All values below are estimates from a machine-learned model of what the named method would give, not calculations or measurements. Some random noise has been added.

The entry for one Ni atom in an interstitial position at the boundary between Ge(111) and a film of Nb3Ge (remark: an idealized interface) records the estimated r2SCAN interfacial segregation energy (energy at the preferred interface site, taking the semiconductor interior as zero) as -1.76 eV.
Evaluating the segregation energy (minimum dopant energy over interface sites minus its energy within the semiconductor) for a single Be atom replacing Si at the buried interface of Re-covered Si(001) (remark: an idealized interface) with estimated r2SCAN gives -1.9 eV.
The estimated r2SCAN value of the segregation energy for a single Nb interstitial placed at the PdSi-on-Si(110) interface (remark: an idealized interface) is -1.4 eV.
System: TiB on Si(001) with interstitial Pt at the interface (remark: an idealized interface); functional: estimated r2SCAN; interface segregation energy (lowest-energy interface site minus semiconductor bulk site): about -2.8 eV.
With exchange and correlation described by estimated r2SCAN, the dopant segregation energy for the Ca5Ge3/SiGe(001) interface with an extra Ru atom between lattice sites (remark: an idealized interface) is -0.7 eV.
Estimated r2SCAN | an interface between HfGa3 (relaxed from COD 1522705) and Si(110) containing the Fe interstitial (remark: an idealized interface) | segregation energy | about -2.0 eV
Next is S substituting for Si at the interface of Si(001) with an overlayer of Mg (hcp) (remark: an idealized interface), where estimated r2SCAN puts the minimum segregation energy (interface minus semiconductor interior, at the most favourable site) at -3.3 eV.
